Machine-learning estimates, not calculations

Task: estimate the ML-predicted r2SCAN+rVV10 result for P63/mcm Sc5Si3(10-10) on Pm-3m NdCd(100).
Answer: W_sep 2.4 J m⁻²

Q: What does ML-predicted r2SCAN+rVV10 give for orthorhombic CaAg (010) grown on TiSi2 (010) [Cmcm]?
A: The W_sep is 1.8 J m⁻².